Estimated by a model fitted to DFT

Within estimated HSE06, Mo on Hf's site next to Y on Hf's site in o-HfO2 (Pca21) is found to have a fixed-charge binding energy (q = -7) of -0.57 eV.
Te substituting for N and Te on the N sublattice on neighbouring sites in wurtzite AlN was studied in surrogate HSE06, where its defect-pair binding energy for Te_N(0) + Te_N(+1) → Te_N–Te_N(+1) equals 0.37 eV.
Within ML-HSE06, a complex of Al replacing an In atom and Be at an In site in bixbyite In2O3 (Ia-3) is found to have a binding energy of the pair in charge state +2 of 0.36 eV.
The Mg_Si-H_i pair in beta-SiC was studied in ML-HSE06, where its complex binding energy for total charge -1 equals 2.35 eV.
Interstitial K adjacent to P occupying one N site in wurtzite GaN was studied in ML-HSE06, where its complex binding energy, P_N(0) + K_i(+1) → P_N–K_i(+1) equals 0.18 eV.
Within estimated HSE06, a complex of C substituting for O and Hf in place of one Zn atom in wurtzite ZnO is found to have a binding energy, neutral complex from neutral partners of 1.97 eV.
Mg occupying one C site in the first coordination shell of substitutional Hf on the C site in diamond (C) was studied in estimated HSE06, where its binding energy (positive if they attract) (Hf_C(0) + Mg_C(+1) → Hf_C–Mg_C(+1)) equals 4.72 eV.
F on O's site next to interstitial vanadium (V, which isn't a vacancy) in alpha-quartz SiO2 (P3221) was studied in ML-estimated HSE06, where its Eb (positive if bound) for neutral defects equals 3.01 eV.
Within estimated HSE06, magnesium on the silicon site paired with a palladium atom occupying a silicon site in diamond cubic Si is found to have a binding energy (positive if they attract) (Fermi level at the conduction band's bottom) of 0.81 eV.
Within estimated HSE06, Na on Al's site next to interstitial Co in θ-Al2O3 is found to have a neutral binding energy of 8.01 eV.
The W-on-Ga substitution paired with Zn substituting for Ga at nearest-neighbour distance in β-Ga2O3 was studied in ML-predicted HSE06, where its binding energy (positive if they attract) (between neutral defects) equals 3.06 eV.
Within estimated HSE06, a complex of chlorine replacing a nitrogen atom and substitutional gallium on the boron sublattice in BN (F-43m) is found to have a pair binding energy (Cl_N(0) + Ga_B(-1) → Cl_N–Ga_B(-1)) of 1.8 eV.
F on S's site next to Si on S's site in 2H-WS2 (P63/mmc) was studied in ML-predicted HSE06, where its fixed-charge binding energy (q = 0) equals 0.78 eV.
The 1NN complex of the In vacancy with the Ca-on-Ga substitution in In0.5Ga0.5As, with In and Ga in alternate (001) planes (the real alloy is mostly random) was studied in estimated HSE06, where its binding energy (positive if they attract) (Ca_Ga(-1) + v_In(-1) → Ca_Ga–v_In(-2)) equals 0.25 eV.
Within ML-estimated HSE06, scandium in place of one tungsten atom beside phosphorus on the selenium site in bulk 2H-WSe2 is found to have an energy gain upon P_Se(-1) + Sc_W(0) → P_Se–Sc_W(-1) of 0.27 eV.
Within ML-predicted HSE06, the first-neighbour pair formed by Zn on the Zr sublattice and substitutional Mg on the Zr site in monoclinic ZrO2 is found to have a reaction energy gain for Mg_Zr(0) + Zn_Zr(-1) → Mg_Zr–Zn_Zr(-1) of 1.14 eV.